Estimates for ideal, clean interfaces

estimated r²SCAN+rVV10 predicts that HfTe$_{3}$(001) [P2$_{1}$/m] on MgMoN$_{2}$(0001) [P6$_{3}$/mmc] (remark: this method failed a lab check: work of separation) has a work of separation W$_{sep}$ of 1.37 J m-2.
estimated r²SCAN+rVV10 gives Zr$_{3}$Al$_{3}$C$_{5}$(0001) [P6$_{3}$/mmc] on Pd$_{4}$Se(100) [P$\bar{4}$2$_{1}$c] a work of separation W$_{sep}$ of 3.86 J m-2.
estimated r²SCAN+rVV10 predicts that Ta$_{5}$N$_{6}$(10$\bar{1}$0) [P6$_{3}$/mcm] on LaBO$_{3}$(101) [Pnma] (remark: this method failed a lab check: work of separation) has a work of separation W$_{sep}$ of 1.97 J m-2.
estimated r²SCAN+rVV10 gives W$_{5}$Si$_{3}$(101) [I4/mcm] on Ta$_{3}$B$_{2}$(100) [P4/mbm] a work of separation W$_{sep}$ of 5.07 J m-2.
estimated r²SCAN+rVV10 predicts that BaAg$_{5}$(11$\bar{2}$1) [P6/mmm] on TaSe$_{3}$(001) [P2$_{1}$/m] has a work of separation W$_{sep}$ of 1.15 J m-2.
estimated r²SCAN+rVV10 predicts that YRh$_{2}$(111) [Fd$\bar{3}$m] on CoPt(100) [P4/mmm] has a work of separation W$_{sep}$ of 3.92 J m-2.
estimated r²SCAN+rVV10 predicts that Pm-3m HfRu(111) on Pnma GeSe(100) (remark: this method failed a lab check: work of separation) has a work of separation W$_{sep}$ of 3.06 J m-2.
estimated r²SCAN+rVV10 gives HfO$_{2}$(111) [Fm$\bar{3}$m] on Mg$_{3}$Nb$_{6}$O$_{11}$(0001) [P$\bar{3}$m1] a work of separation W$_{sep}$ of 1.52 J m-2.
estimated r²SCAN+rVV10 gives SrZn$_{2}$P$_{2}$(0001) [P$\bar{3}$m1] on Li$_{2}$Te(111) [Fm$\bar{3}$m] a work of separation W$_{sep}$ of 0.56 J m-2.
estimated r²SCAN+rVV10 gives Ni(100) [Fm$\bar{3}$m] on Mo$_{3}$Ga(100) [Pm$\bar{3}$n] a work of separation W$_{sep}$ of 5.12 J m-2.
estimated r²SCAN+rVV10 gives Mn$_{2}$Au(001) [I4/mmm] on ZnSnAs$_{2}$(110) [I$\bar{4}$2d] (remark: this method failed a lab check: work of separation) a work of separation W$_{sep}$ of 2.13 J m-2.
estimated r²SCAN+rVV10 predicts that Au(111) [Fm$\bar{3}$m] on LaCuO$_{3}$(10$\bar{1}$4) [R$\bar{3}$c] has a work of separation W$_{sep}$ of 1.29 J m-2.
estimated r²SCAN+rVV10 predicts that PtSn$_{2}$(111) [Fm$\bar{3}$m] on La$_{2}$O$_{2}$Te(103) [I4/mmm] (remark: this method failed a lab check: work of separation) has a work of separation W$_{sep}$ of 0.72 J m-2.
estimated r²SCAN+rVV10 predicts that Er(0001) [P6$_{3}$/mmc] on CaH$_{2}$(001) [Pnma] (remark: this method failed a lab check: work of separation) has a work of separation W$_{sep}$ of 1.69 J m-2.
estimated r²SCAN+rVV10 predicts that PdCu$_{3}$(110) [Pm$\bar{3}$m] on Pd$_{4}$Se(100) [P$\bar{4}$2$_{1}$c] has a work of separation W$_{sep}$ of 3.52 J m-2.
estimated r²SCAN+rVV10 gives Y(0001) on top of N-ended MoN(11$\bar{2}$0) (δ-MoN structure) (remark: this method has passed no lab check, and failed one on pairs that react) a work of separation W$_{sep}$ of 3.65 J m-2.
estimated r²SCAN+rVV10 predicts that Im-3m Ra(100) on Amm2 KNbO3(010) (remark: this method failed a lab check: work of separation) has a work of separation W$_{sep}$ of 0.92 J m-2.
estimated r²SCAN+rVV10 gives CrB(010) [Cmcm] on MgSe(100) [Fm$\bar{3}$m] (remark: this method failed a lab check: work of separation) a work of separation W$_{sep}$ of 1.55 J m-2.
estimated r²SCAN+rVV10 gives Ta$_{2}$C(0001) [P$\bar{3}$m1] on Mg$_{4}$Nb$_{2}$O$_{9}$(0001) [P$\bar{3}$c1] (remark: this method failed a lab check: work of separation) a work of separation W$_{sep}$ of 3.06 J m-2.
estimated r²SCAN+rVV10 predicts that Fm-3m Th(111) on P21/c SrBiO3(010) (remark: this method failed a lab check: work of separation) has a work of separation W$_{sep}$ of 4.37 J m-2.
estimated r²SCAN+rVV10 gives NbP(101) [I4$_{1}$md] on CeO$_{2}$(111) [Fm$\bar{3}$m] (remark: this method failed a lab check: work of separation) a work of separation W$_{sep}$ of 1.88 J m-2.
estimated r²SCAN+rVV10 gives PrN(100) [Fm$\bar{3}$m] on Mg$_{4}$Nb$_{2}$O$_{9}$(0001) [P$\bar{3}$c1] a work of separation W$_{sep}$ of 1.25 J m-2.
estimated r²SCAN+rVV10 predicts that HgIn(11$\bar{2}$0) [R$\bar{3}$m] on ZrCoBi(100) [F$\bar{4}$3m] (remark: this method failed a lab check: work of separation) has a work of separation W$_{sep}$ of 1.74 J m-2.
estimated r²SCAN+rVV10 predicts that LaCu$_{2}$(10$\bar{1}$1) [P6/mmm] on Ge$_{2}$As$_{2}$Te$_{5}$(0001) [P$\bar{3}$m1] (remark: this method failed a lab check: work of separation) has a work of separation W$_{sep}$ of 1.4 J m-2.